{"compound": "intermetallic ZrMgIrPd", "space_group": "F-43m", "method": "ML-DFT-r2SCAN", "wavelength of the dip in reflectivity [nm]": 487}
{"compound": "intermetallic Ca2Zn3", "space_group": "Immm", "method": "ML-DFT-r2SCAN", "wavelength of the dip in reflectivity [nm]": 487}
{"compound": "intermetallic Sr5Zn2", "space_group": "C2/c", "method": "ML-DFT-r2SCAN", "wavelength of the dip in reflectivity [nm]": 508}
{"compound": "Mn3Al3InFe3Ag2Rh3", "space_group": "F-43m", "method": "ML-DFT-r2SCAN", "wavelength of the dip in reflectivity [nm]": 481}
{"compound": "intermetallic Ba6Rh2Cu", "space_group": "C2/m", "method": "ML-r²SCAN+rVV10", "wavelength of the dip in reflectivity [nm]": 513}
{"compound": "LaCoBi5Te5Pb2", "space_group": "Cmcm", "method": "ML-r²SCAN+rVV10", "wavelength of the dip in reflectivity [nm]": 522}
{"compound": "ordered Zn7Ga0.5Al0.5", "space_group": "P4/mmm", "method": "ML-DFT-r2SCAN", "wavelength of the dip in reflectivity [nm]": 493}
{"compound": "intermetallic Ti2Ni2Co", "space_group": "P4/mbm", "method": "ML-DFT-r2SCAN", "wavelength of the dip in reflectivity [nm]": 576}
{"compound": "intermetallic La2TiCu7", "space_group": "P4mm", "method": "ML-DFT-r2SCAN", "wavelength of the dip in reflectivity [nm]": 462}
{"compound": "intermetallic AlPd2Ga2Sn", "space_group": "P-3m1", "method": "ML-DFT-r2SCAN", "wavelength of the dip in reflectivity [nm]": 513}
{"compound": "S3Ru3Ge2Sn", "space_group": "P-62m", "method": "ML-DFT-r2SCAN", "wavelength of the dip in reflectivity [nm]": 532}
{"compound": "BaMn7O12 (barium manganese oxide)", "space_group": "Im-3", "method": "ML-r²SCAN+U", "wavelength of the dip in reflectivity [nm]": 570}
{"compound": "Ba9Sc3In6SbPt3", "space_group": "Pmm2", "method": "ML-DFT-r2SCAN", "wavelength of the dip in reflectivity [nm]": 460}
{"compound": "NiCo7", "space_group": "Fm-3m", "method": "ML-DFT-r2SCAN", "wavelength of the dip in reflectivity [nm]": 450}
{"compound": "LaAgAs (lanthanum silver arsenide)", "space_group": "P63/mmc", "method": "ML-r²SCAN+rVV10", "wavelength of the dip in reflectivity [nm]": 481}
{"compound": "intermetallic LaGa2Bi3", "space_group": "Immm", "method": "ML-r²SCAN+rVV10", "wavelength of the dip in reflectivity [nm]": 530}